# Approximate values from a learned model (not first-principles results)

According to ML-r2SCAN meta-GGA, tetragonal Pd2SrSiP (I4mm) has a C11 of 178 GPa.